Estimates, from a fitted model

Columns: ML-estimated melting point [K]; ML-estimated mean atomic volume [Å³]; ML-estimated formation energy [eV/at.]
Cu₁₇N₄ 1213 12.68 0.19
AlFeInO4 1966 11.14 -2.35
Ce3Sb5 1707 29.4 -1.06
ScI3 1009 38.3 -1.40
Fe₂Sb₂Rh₃ 1370 15.48 -0.33
FeNi2 1661 11.31 -0.08
Br₆Cs₂Re 908 34.3 -1.27
La3InNiSe7 1535 25.8 -1.60
Li₂SnP₂Se₆ 853 23.9 -0.56
SeCl₂O 257 24.5 -0.57
Y₃MoIr₃W₈ 2388 17.65 -0.21
Br₃Lu 1227 33.2 -2.12
In₄ZnSe₇ 1280 27.2 -0.67
Ru₀.₄Sn₀.₆B₂ 1676 10.36 -0.11
Al₂Ag₅ 1097 16.43 -0.09
CrTeO₄ 1519 11.66 -1.68